Estimated by a model fitted to DFT

| Formula | Case | Method | Energy barrier for diffusion (excluding formation) [eV] |
|---|---|---|---|
| Al2O3 | mobile interstitial N in charge state -1, corundum | ML-predicted r2SCAN | 1.77 |